Properties predicted by machine learning for known or invented materials.

ML-r2SCAN+rVV10 gives Ni(111) [Fm3̄m] on top of BaAg₅(101̄0) [P6/mmm] (remark: this method failed a lab check) a work of separation of 2.40 J/m².

ML-r2SCAN+rVV10 gives CuInSe₂(101) [I4̄2d] on top of RuSi(110) [P2₁3] (remark: this method failed a lab check) a work of separation of 1.62 J/m².

ML-r2SCAN+rVV10 predicts that Hf₃AlN(001) [Cmcm] on top of HfZrO₄(001) [P2₁] [ferroelectric hafnia (100)] (remark: this method failed a lab check) has a work of separation of 2.47 J/m².

ML-r2SCAN+rVV10 gives MgSiN₂(010) [Pna2₁] on top of InGaO₃(112̄0) [P6₃/mmc] (remark: this method failed a lab check) a work of separation of 2.36 J/m².

ML-r2SCAN+rVV10 gives GeTe(112̄0) [R3m] on top of TiSi(001) [Pnma] (remark: this method failed a lab check) a work of separation of 1.49 J/m².

ML-r2SCAN+rVV10 gives BaS(100) [Fm3̄m] on top of SrSnO₃(001) [Pnma] (remark: this method failed a lab check) a work of separation of 0.82 J/m².

ML-r2SCAN+rVV10 predicts that SnSe₂(0001) [P3̄m1] on top of Sr₂Nb₂O₇(010) [Cmc2₁] (remark: this method failed a lab check) has a work of separation of 0.31 J/m².

ML-r2SCAN+rVV10 predicts that MgWO₄(110) [P2/c] on top of ScTaO₄(010) [P2/c] (remark: this method failed a lab check) has a work of separation of 1.28 J/m².

ML-r2SCAN+rVV10 gives Ga₃PO₇(112̄0) [R3m] on top of RbCaF₃(110) [Pm3̄m], lattice match 3 (remark: this method failed a lab check) a work of separation of 1.58 J/m².

ML-r2SCAN+rVV10 predicts that C2/m TaAs2(100) on Fm-3m MgO(100) (remark: this method failed a lab check) has a work of separation of 0.62 J/m².

ML-r2SCAN+rVV10 gives Ti₃Se₄(101̄0) [P6₃/m] on top of NaF(100) [Fm3̄m] (remark: this method failed a lab check) a work of separation of 0.62 J/m².

ML-r2SCAN+rVV10 gives Ca₂Sn(101) [Pnma] on top of Si₃N₄(101̄0) [P31c] (remark: this method failed a lab check) a work of separation of 2.73 J/m².

ML-r2SCAN+rVV10 predicts that Fm-3m Ar(100) on Pnna SnWO4(010) (remark: this method failed a lab check) has a work of separation of 0.12 J/m².

ML-r2SCAN+rVV10 predicts that Hf₃Al₃C₅(0001) [P6₃/mmc] on top of NbIr₃(111) [Pm3̄m] (remark: this method failed a lab check) has a work of separation of 4.24 J/m².

ML-r2SCAN+rVV10 predicts that Sc₂S₃(001) [Fddd] on top of BaTiO₃(112̄0) [R3m] (remark: this method failed a lab check) has a work of separation of 1.38 J/m².

ML-r2SCAN+rVV10 predicts that Ru(101̄1) [P6₃/mmc] on top of AlP(110) [F4̄3m] (remark: this method failed a lab check) has a work of separation of 3.33 J/m².